Estimates for ideal, clean interfaces

We ran ML-estimated r²SCAN+rVV10 on a Mg(10-11) [P63/mmc]/V2C(110) [Pbcn] stack and found that its W_sep is 2.46 J/m2. We ran ML-estimated r²SCAN+rVV10 on a Pr2O2Se(0001) [P-3m1]/RbDyO2(0001) [R-3m] stack and found that its W_sep is 0.22 J/m2.